Estimates, from a fitted model

For each compound: ML-estimated band gap [eV]; ML-estimated Youngs modulus [GPa]; ML-estimated heat of formation [eV per atom]; ML-estimated highest optical phonon frequency [THz]
ZnS0.5Te0.5O4: 4.19, 94, -1.56, 33.8
CaMn3Ti4O12: 2.14, 237, -2.98, 22.6
Mg0.5Sr0.5CO3: 6.78, 102, -2.43, 44.1
La3In0.94Ga0.06Ge0.5S7: 2.57, 71, -1.85, 12.1
Sc0.2Ga0.8N0.87O0.1 (Fm-3m): 3.31, 237, -1.06, 22.6
KBi0.01B0.99Si2O6 (P212121): 7.00, 106, -2.94, 39.1
K2La2Sb2S2.52Se6.48: 1.72, 33.3, -1.20, 9.20
BaMo0.9Cr0.1O4 (I41/a): 4.00, 66, -2.65, 27.7
TbC6As2O11F3H10: 4.73, 23.9, -1.19, 89.8
CsSbSi2Se2O12: 4.21, 76, -1.86, 31.9
Zn0.42Hg0.58Se: 0.70, 53, -0.48, 6.68
GaF0.06H0.94O2: 5.12, 179, -1.87, 67.4
TlInTe3: 0.77, 28.8, -0.29, 5.48
AgS3F: 2.37, 19.4, -0.41, 18.1
Bi1.5Sb0.5Te3: 0.15, 48.9, -0.15, 4.36
BaYBiO4: 3.06, 101, -2.71, 18.7
CuGa0.99In0.01S2: 2.44, 96, -0.74, 11.1
Gd(InO2)3: 3.29, 163, -2.39, 19.1
CdO0.63F0.37: 2.77, 98, -1.54, 11.2
AgTl(PSe3)2: 1.82, 30.6, -0.23, 13.5
Rb2MgSe2(H2S)2: 3.81, 17.5, -0.83, 66.1
Mo0.95W0.05S0.28Se1.72: 1.62, 84, -0.80, 12.4
HoYO3: 5.82, 193, -3.92, 18.7
NaHo0.64Er0.36Cl4: 6.25, 25.2, -2.42, 8.59
Li2GeSe3: 2.17, 33.5, -0.88, 11.9
Cs4BiSe7P3: 1.51, 20.1, -0.79, 13.8
RbYb0.1Lu0.9S2: 3.70, 75, -2.09, 8.49
Sr2Os2O7: 0.22, 167, -2.01, 22.1
Sr3YFe0.97Pb0.03O6: 2.24, 158, -3.01, 18.7
Ba3FeS4F: 1.48, 60, -2.25, 12.3
LaO12Sr3Ti4: 3.30, 242, -3.51, 23.5
LiIn0.1Ga0.9Te2: 2.01, 33.2, -0.71, 10.4